Machine-learning estimates for materials that may not exist

The (01-1) surface of K3H6PbN3O13 (space group P-1) (from the bulk band edges) was studied in ML-HSE06, where its E_vac − E_VBM equals 6.78 eV.

HfO2-ZrO2-B2O3 glass (molar ratio 54.9:35.2:9.9) was studied in ML-r²SCAN (remark: a learned potential made the glass), where its static relative permittivity equals 18.1.

Within ML-r²SCAN, the neutral Pt vacancy in PtRb2Se3 (space group C2/m) (Pt-rich) is found to have an energy of formation of 2.70 eV.

amorphous Sn23Si11Se24S42 was studied in ML-r2SCAN+rVV10 (remark: a learned potential made the glass), where its Young's modulus equals 19.1 GPa.

SiO2-La2O3-Al2O3 glass (molar ratio 66.7:22:11.3) was studied in an ML model of a learned potential, where its specific mass equals 3.85 g/cc.

Within ML-r2SCAN+rVV10, CaBa4K2S9 (space group Cmcm) (at 300 K) is found to have an isotope-pure lattice thermal conductivity (LTC) of 1.35 W/m-K.

Within ML-r2SCAN with HSE06 band edges, a Bi-on-Pb substitution in Sn16Zn15PbO48 (space group R3) (remark: further charges may be stable) is found to have a charge-state transition level (0/+) referenced to the VBM of 2.48 eV.

Within ML-r2SCANh, In3AsP2 (space group Imm2) is found to have an estimated electronic band gap of 1.15 eV.

Y2SiS (space group P63/mmc) was studied in ML-r²SCAN, where its formation energy per atom equals -1.53 eV/atom.

NbSi3 on amorphous ZrO2 with 4.5 O/nm² between them was studied in ML-r²SCAN (remark: a learned potential made the glass; this method failed a lab check), where its effective work function equals 3.91 eV.

Within ML-r2SCAN+rVV10, Te55Ge32Sb10S3 glass (remark: a learned potential made the glass) is found to have a gravimetric density of 5.49 g/cc.

The neutral Pd vacancy in Sn2Pd4Ca (space group P42/mnm) (Pd-rich) was studied in ML-r²SCAN, where its energy of formation equals 1.09 eV.

Within ML-r²SCAN, V3Te4 (space group R-3) (remark: without LO-TO splitting) is found to have a highest phonon wavenumber at q = 0 (without LO–TO splitting) of 242 cm-1.

Within ML-r2SCAN+rVV10 with HSE06 band edges, the Zn(0001)–HfS2 monolayer interface (remark: this method failed a lab check) is found to have a φBn of 0.27 eV.

Within ML-r2SCAN+rVV10 with HSE06 band edges, a film of hexagonal Hf(10-10) on cubic SrTe(100) (remark: this method failed a lab check) is found to have a φBn of 0.25 eV.

Within ML-r2SCAN+rVV10 with HSE06 band edges, P63/mmc Zr3Al3C5(0001) on Pnma NaMgF3(010) (remark: this method failed a lab check) is found to have a φBn of 1.85 eV.

largely disordered RuY on amorphous ZrO2 was studied in ML-r²SCAN (remark: a learned potential made the glass; this method failed a lab check), where its effective work function equals 3.49 eV.

CoZn13 on BeTe(110) was studied in ML-r²SCAN, where its interfacial energy σ equals 0.68 J m-2.

Within ML-r²SCAN, the (100) surface of K14ScTi5Ag7 (space group Cmmm) is found to have a surface energy γ of 0.16 J m-2.

Within ML-r²SCAN, a SnNiTi(10-11) slab (space group P63/mmc) is found to have a surface energy γ of 1.41 J m-2.

Within ML-r²SCAN, Ca3Cu5O8 (space group P4/mmm) is found to have an estimated electronic band gap of 0.00 eV.

the In(001)–PtTe2 monolayer interface was studied in ML-r2SCAN+rVV10, where its ideal work of separation (unrelaxed) equals 0.52 J m-2.

Within ML-r²SCAN, the neutral Ga vacancy in GaBa2SbO6 (space group C222) (Ga-rich) is found to have an energy of formation of 8.53 eV.

Within ML-r2SCAN+rVV10 with HSE06 band edges, Mg on Ga's site in GaAl3P4 (space group P21/c) (in the growth that favours it most) (remark: further charges may be stable) is found to have a formation energy for EF in the middle of the band gap of 0.65 eV.